These calculated values have been blurred a little, so none is exact

- GaAs, Be_i migration, q = +2: approximate HSE06 hybrid DFT migration barrier (in all three dimensions) 0.75 eV
- HfZrO4 (Pc), Sc on Hf's site next to Si on Hf's site, an ordered alloy: approximate HSE06 hybrid DFT binding energy (positive if they attract) (Sc_Hf(-1) + Si_Hf(0) → Sc_Hf–Si_Hf(-1)) 0.89 eV
- monoclinic Ga2O3, Hf-for-Ga substitution adjacent to an O self-interstitial: approximate HSE06 hybrid DFT binding energy (positive if they attract) (Fermi level at mid-gap) 0.55 eV
- MgO, B-for-Mg substitution adjacent to a Sc-for-Mg substitution: approximate HSE06 hybrid DFT transition level above valence band (+2/+1) 5.42 eV
- theta-Al2O3, N-for-O substitution adjacent to a Si-for-Al substitution: approximate HSE06 hybrid DFT binding energy (positive if they attract) (N_O(+1) + Si_Al(+1) → N_O–Si_Al(+2)) -0.65 eV
- hexagonal La2O3 (P-3m1), Sr on La's site next to a vacancy of O: approximate HSE06 hybrid DFT binding energy (positive if they attract) (between neutral defects) 3.4 eV
- In2O3 (Ia-3), W_i migration, bixbyite, q = +6: approximate r2SCAN meta-GGA (remark: r2SCAN's barrier changed by -1.14 eV from the smaller supercell to the larger, so it may not be converged in the cell's size; In r2SCAN a form with the displaced host atom further from the guest, or the host further rearranged, lies up to 1.2 eV below the lowest compact form) migration barrier (in all three dimensions) 2.1 eV
- BN (F-43m), O on N's site next to interstitial H: approximate HSE06 hybrid DFT binding energy (positive if they attract) (between neutral defects) 3.63 eV
- baddeleyite (ZrO2), La-for-Zr substitution adjacent to a Ti-for-Zr substitution: approximate HSE06 hybrid DFT binding energy (positive if they attract) (between neutral defects) 0.88 eV
- α-CaF2, calcium–fluorine divacancy: approximate HSE06 hybrid DFT transition level above valence band (0/-1) 0.96 eV
- Ge, Au_i migration, q = +1: approximate r2SCAN meta-GGA migration barrier (in all three dimensions) 0.25 eV
- AlN, Ge-for-Al substitution adjacent to an O-for-N substitution: approximate HSE06 hybrid DFT binding energy (positive if they attract) (Ge_Al(+1) + O_N(+1) → Ge_Al–O_N(+2)) -1.27 eV
- ZnTe, N_i migration, q = 0, unpaired electrons: 1: approximate r2SCAN meta-GGA (remark: The search reached its limit of time before it had tried every likely hop, so a lower path is likelier than usual) migration barrier (in all three dimensions) 1.06 eV
- bixbyite Y2O3, Ca-for-Y substitution adjacent to a Zr-for-Y substitution: approximate HSE06 hybrid DFT transition level above valence band (+1/0) 0.1 eV
- HfO2 (Pca21), As_i migration, polar orthorhombic, q = +5: approximate r2SCAN meta-GGA migration barrier (along [0 0 1]) 2.44 eV
- molybdenite (MoS2) (P63/mmc), Se-for-S substitution adjacent to interstitial H: approximate HSE06 hybrid DFT binding energy (positive if they attract) (Se_S(0) + H_i(0) → Se_S–H_i(0)) -0.05 eV
- diamond cubic Si (Fd-3m), Sn on Si's site next to interstitial Cl: approximate HSE06 hybrid DFT (remark: Sn_Si–Cl_i(+1) is lower with its parts further apart) transition level above valence band (+1/0) 1.43 eV
- WSe2 (P63/mmc), Sb_i migration, bulk 2H, q = 0, unpaired electrons: 1: approximate HSE06 hybrid DFT (remark: r2SCAN's barrier changed by -0.13 eV from the smaller supercell to the larger, so it may not be converged in the cell's size) migration barrier (within the (0 0 1) plane) 0.86 eV
- 4H-SiC (P63mc), Ga-for-Si substitution adjacent to a vacancy on the Si sublattice: approximate HSE06 hybrid DFT (remark: Ga_Si–v_Si(-1) can rearrange into a lower defect; Ga_Si–v_Si can rearrange into a lower defect; v_Si can rearrange into a lower defect) binding energy (positive if they attract) (Ga_Si(-1) + v_Si(0) → Ga_Si–v_Si(-1)) 0.24 eV
- C (Fd-3m), Al migration by the interstitial mechanism, diamond-cubic, charge +3: approximate HSE06 hybrid DFT migration barrier (in all three dimensions) 2.54 eV
- zinc-blende CdTe (F-43m), vacancy of Te next to interstitial H: approximate HSE06 hybrid DFT binding energy (positive if they attract) (v_Te(0) + H_i(+1) → v_Te–H_i(+1)) 1.4 eV
- zircon-type HfSiO4, P-for-Si substitution adjacent to a Si-on-Hf antisite: approximate HSE06 hybrid DFT binding energy (positive if they attract) (P_Si(+1) + Si_Hf(-2) → P_Si–Si_Hf(-1)) 0.79 eV
- zinc-blende SiGe (F-43m), B on Ge's site next to interstitial F, an ordered alloy: approximate HSE06 hybrid DFT (remark: B_Ge–F_i(0) can rearrange into a lower defect; B_Ge–F_i can rearrange into a lower defect; F_i can rearrange into a lower defect) binding energy (positive if they attract) (between neutral defects) 1.37 eV
- GaP, Mg-for-Ga substitution adjacent to a N-for-P substitution: approximate HSE06 hybrid DFT binding energy (positive if they attract) (Mg_Ga(-1) + N_P(0) → Mg_Ga–N_P(-1)) 0.92 eV
- alpha-quartz SiO2 (P3221), Al-for-Si substitution adjacent to a B-for-Si substitution: approximate HSE06 hybrid DFT (remark: the host may rearrange around Al_Si–B_Si(0)) binding energy (positive if they attract) (between neutral defects) 0.84 eV
- ceria (CeO2) (Fm-3m), Sc on Ce's site next to a vacancy of O: approximate HSE06 hybrid DFT binding energy (positive if they attract) (Sc_Ce(-1) + v_O(+2) → Sc_Ce–v_O(+1)) 1.02 eV
- tungstenite (WS2) (P63/mmc), C-for-S substitution adjacent to a N-for-S substitution: approximate HSE06 hybrid DFT (remark: C_S–N_S(-2) has its parts in two layers) binding energy (positive if they attract) (C_S(-1) + N_S(-1) → C_S–N_S(-2)) 0.31 eV
- GaN, Al-for-Ga substitution adjacent to an O-for-N substitution: approximate HSE06 hybrid DFT binding energy (positive if they attract) (Fermi level at the valence band's top) -0.05 eV
- YOF (R-3m), Br_i migration, rhombohedral, q = +1: approximate r2SCAN meta-GGA migration barrier (in all three dimensions) 2.57 eV
- sinoite (Si2N2O), F-for-O substitution adjacent to a P-for-Si substitution: approximate HSE06 hybrid DFT transition level above valence band (+1/0) 1.84 eV
- Co (P63/mmc), vacancy-assisted diffusion of substitutional Re on Co sites, hcp: approximate r2SCAN meta-GGA migration barrier (in all three dimensions) 1.05 eV